All values below are estimates from a machine-learned model of what the named method would give, not calculations or measurements. Some random noise has been added.

What does ML-DFT-r2SCAN give for the bulk-to-interface transfer energy (dopant energy at the best interface site minus that in the semiconductor) of an interface between HfGe (FeB type) and Si(110) containing Sc at an interstitial site (remark: an idealized interface)? -2.75 eV.
Here the segregation energy per atom (most stable interface position minus a position inside the semiconductor) for the Zn_i defect at the GdSi2/Si(001) interface (remark: an idealized interface) is given by ML-DFT-r2SCAN as -1.9 eV.
ML-DFT-r2SCAN | one Cl atom in an interstitial position at the boundary between Ge(001) and a film of NbPd3 (remark: an idealized interface) | dopant segregation energy | -2.1 eV
The ML-DFT-r2SCAN value of the interface segregation energy for substitutional P at the interface that Ge(001) forms with a-HfO2 (remark: an idealized interface; a learned potential made the glass) is about -1.45 eV.
With the ML-DFT-r2SCAN functional, the dopant segregation energy (best interface site relative to the semiconductor interior, negative if the interface is preferred) for one Al atom in place of a host Si atom at the interface that SiGe(110) forms with La (remark: an idealized interface) works out to about -0.8 eV.
